# Estimates from a network trained on simulations (not first-principles results)

At the ML-r2SCAN, quasi-harmonic to first order level, tetragonal Hf2Pd5GaB (space group #107) shows a r²SCAN orientation-averaged coefficient of linear thermal expansion at 300 K of 10 ×10⁻⁶ K⁻¹.
At the ML-DFT (r2SCAN) level, orthorhombic Li3Y2TmNi6Ge6 (space group #26) shows a shear modulus of elasticity of 57 GPa.
At the ML-r2SCAN+rVV10 with HSE06 band edges level, I-4 Hg2GeSe4(001) on F-43m CdS(100), fit 2 shows a VBO (film relative to the substrate) of 0.1 eV.
According to ML-r2SCAN+rVV10 with HSE06 band edges, tetragonal ZnF2(110) grown on rhombohedral Sb2Te2Se(0001) has a VBO (film relative to the substrate) of -5.3 eV.
According to ML-DFT (r2SCAN), the (201) surface of LaIn5AsIr7Pt (space group P4/nmm) has a r²SCAN adsorption energy of OOH of 2.7 eV.
According to ML-DFT (r2SCAN), the interface between WC and AlGaN2(10-10) has an interfacial energy of 3.5 J/m^2.
At the ML-DFT (r2SCAN) level, Mn3Co on amorphous HfO2 with 2 O/nm² between them (remark: a learned potential made the glass) shows a work of separation W_sep without relaxation of 2.8 J/m^2.
At the ML-r2SCAN+rVV10 with HSE06 band edges level, hexagonal BN(0001) grown on tetragonal HgCdTe2(001) [zincblende (100)] shows a VBO (film relative to the substrate) of -1.8 eV.
According to ML-r2SCAN+rVV10, MgAl4As4Se (space group R3m) has an isotopically pure average lattice thermal conductivity at 300 K (r2SCAN, BTE) of 35 W/m-K.
At the ML-DFT (r2SCAN) level, the interface between Ca and AlGaN2(000-1) shows an interfacial energy of -0.1 J/m^2.
At the ML-GW (G₀W₀@r2SCAN) level, triclinic Rb6PbZnSc4S12 (space group #2) shows an estimated E_gap of 1.9 eV.
At the ML-DFT (r2SCAN) level, a (110)-oriented tetragonal Ba4ZnIn2 surface (space group #139) shows a surface energy σ of 0.4 J/m^2.
At the ML-r2SCAN and r2SCAN+rVV10 level, monoclinic WB2O6 (space group #14) shows an ε(0) of 12.
At the ML-DFT (r2SCAN) level, triclinic ScAs3Se6 (space group #2) shows an effective mass (holes) of 1.1 m0.
At the ML-r2SCAN+rVV10 level, a NbN(100) contact to monolayer HfSe2 shows an ideal work of separation (unrelaxed) of 1.3 J/m^2.
According to ML-r2SCAN+rVV10 with HSE06 band edges, trigonal Hf2N2S(0001) grown on cubic BaZrO3(100) has a VBO (film relative to the substrate) of 2.0 eV.
At the ML-DFT (r2SCAN) level, CaMg6Ti2Pd3 (space group P-3m1) shows a heat of formation of -0.3 eV/atom.
According to ML-DFT (r2SCAN), hexagonal Ba2SrMg3Ge6 (space group #194) has a plasma frequency ω_p of 2.1 eV.
At the ML-DFT (r2SCAN) level, Ra4LaYNb2O12 (space group Fm-3m) shows a K_0 of 136 GPa.
According to an ML model of a dielectric-dependent hybrid + spin-orbit coupling, the β-Al0.25In0.25Ga1.5O3/β-Al0.5In0.5GaO3 heterojunction, coherently strained to (001)-oriented β-Al0.5In0.5GaO3 (remark: this method failed a lab check) has a VBO (first layer relative to the second layer) of -0.1 eV.
At the ML-DFT (r2SCAN) level, LaZr2B6C6 (space group P4/mbm) (remark: without LO-TO splitting) shows an ω_max(Γ) of 1299 1/cm.
At the ML-r2SCAN+rVV10 level, SiBaON glass (36.6 at.% Si, 4.5 at.% Ba, 21.2 at.% O and 37.7 at.% N) (remark: a learned potential made the glass) shows a material density of 3.2 g/cc.
At the ML-DFT (r2SCAN) level, a (100)-oriented tetragonal Ir4Pd5 surface (space group #139) shows a work function Φ of 4.9 eV.
At the ML-r2SCAN and r2SCAN+rVV10 level, monoclinic Sc2AlNiAgPdS8 (space group #14) shows an ε(0) of 17.